Machine-learning estimates, not calculations

## cubic Si(111) on an orthorhombic YF3(101) substrate
surrogate r²SCAN+rVV10 results
work of separation: 0.9 J/m²

## Pm-3n Nb3Au(100) on I-4 ZnIn2Se4(100)
surrogate r²SCAN+rVV10 results
remark: this method failed a lab check: work of separation
work of separation: 2.3 J/m²

## tetragonal TaTe4(100) on a cubic ZrRu(110) substrate
surrogate r²SCAN+rVV10 results
work of separation: 1.9 J/m²

## body-centered cubic Nb(100) on a tetragonal CuAl2(101) substrate
surrogate r²SCAN+rVV10 results
work of separation: 3.9 J/m²

## CrSi2-type TaGe2(0001) on a cubic ZnTe(111)B substrate
surrogate r²SCAN+rVV10 results
remark: this method failed a lab check: work of separation
work of separation: 1.1 J/m²

## orthorhombic YGe3(001) on an orthorhombic ZrTe5(010) substrate
surrogate r²SCAN+rVV10 results
work of separation: 0.6 J/m²

## tetragonal La2Pd2O5(100) on a hexagonal TlInS2(0001) substrate
surrogate r²SCAN+rVV10 results
work of separation: 0.5 J/m²

## orthorhombic SrSi6N8(010) on a tetragonal Ag2BaGeS4(110) substrate
surrogate r²SCAN+rVV10 results
work of separation: 1.1 J/m²

## cubic InSb(110) on a tetragonal AgAuF4(110) substrate
surrogate r²SCAN+rVV10 results
work of separation: 0.9 J/m²

## fcc Cu(110) on a tetragonal TiGa3(101) substrate
surrogate r²SCAN+rVV10 results
work of separation: 3.2 J/m²

## V(110)/Sr-terminated SrMoO3(001) (cubic perovskite structure) interface
surrogate r²SCAN+rVV10 results
remark: this method has passed no lab check, and failed one on pairs that react
work of separation: 1.8 J/m²

## body-centered cubic Na(110) on a monoclinic HfS3(001) substrate
surrogate r²SCAN+rVV10 results
remark: this method failed a lab check: work of separation
work of separation: 1.2 J/m²